Q: What does ML-r2SCAN meta-GGA give for NiMn3S6 [R-3] (remark: without LO-TO splitting)?
A: The highest-frequency Γ mode without LO–TO splitting is 340 cm-1.

Task: estimate the ML-r2SCAN meta-GGA result for Al9Cd3W4 [Pmm2] (remark: without LO-TO splitting).
Answer: highest-frequency Γ mode without LO–TO splitting 409 cm-1